ML estimates for possibly hypothetical materials (not calculations).

At the ML-r²SCAN level, Zn2Pt4AuGe3 (No. 115) shows an energy of the lowest plasmon mode of 15.5 eV.
According to ML-r²SCAN, Hf2ZrGe2 (No. 127) has an energy of the lowest plasmon mode of 18.2 eV.
At the ML-r²SCAN level, Ti2NiGa (No. 123) shows an energy of the lowest plasmon mode of 15.9 eV.
According to ML-r²SCAN, Ra12La6ScIn (No. 65) has an energy of the lowest plasmon mode of 7.7 eV.
According to ML-r²SCAN, CaAgGeZn2 (No. 44) has an energy of the lowest plasmon mode of 12.5 eV.
According to ML-r²SCAN, KAgRu2O8 (No. 12) has an energy of the lowest plasmon mode of 1.5 eV.
At the ML-r²SCAN level, La2MgZnGa4 (No. 123) shows an energy of the lowest plasmon mode of 12.8 eV.
According to ML-r²SCAN, Zr2ZnMg (P4/mmm) has an energy of the lowest plasmon mode of 14.6 eV.